Estimates, from a fitted model

compound | ML-estimated elastic constant C11 [GPa]
SbAu4 is 142
La4MgB is 60
MoC (molybdenum monocarbide) is 618
Eu5Ir3 (I4/mcm, no. 140) is 90
Al13La is 123
Fe2.925Ca0.0761Lu0.0049Mg0.069Al1.9Si3O12 is 303
Ge0.71Sn0.29 is 107
BaTi3N4O9 is 133